Values estimated by a neural network for possibly hypothetical materials.

Calculations on Fm-3m SrF2(111) on I-42m Cu2CdSnS4(001) with ML-r²SCAN+rVV10 (remark: this method failed a lab check) yield an interface separation energy of 0.4 J/m^2.